# Surrogate-model predictions (not first-principles results)

We ran ML-DFT-r2SCAN on Li12LuTi2Te18Rh3 (I-4) and found that its hole mass is 1.84 m_e.
When the junction between YxBi1−xLuO3 (x = 0.5) and LaScO3 grown on LaScO3(001) is calculated with an ML model of a dielectric-dependent hybrid+SOC (remark: this method failed a lab check), the electron barrier from the first layer into the second is 0.95 eV.
When monoclinic Ac4La8TaIn16Ag3 (No. 5) is calculated with ML-r2SCAN+rVV10, the plasma frequency is 1.82 eV.
We ran ML-DFT-r2SCAN on a dilute Ba solute in Pd (Fm-3m) and found that its heat of solution from its element is 0.56 eV.
When rhombohedral Sr3YRhO6 (No. 167) is calculated with ML-DFT-r2SCAN, the electronic permittivity is 4.42.
We ran ML-DFT-r2SCAN on hexagonal Sm3MnGaTe7 (No. 173) and found that its hole mass is 0.80 m_e.
We ran an ML model of the study of a defect (r2SCAN+rVV10, against HSE06's band edges) on Si replacing Te in tetragonal ordered Mg0.5Zn0.5Te (No. 115) (remark: further charges may be stable) and found that its defect's formation energy in mid-gap, under the growth that favours it is 2.47 eV.
We ran ML-r2SCAN+rVV10 with HSE06 band edges on Y2SiO5(001) covered by Rh(111) and found that its electron barrier is 3.71 eV.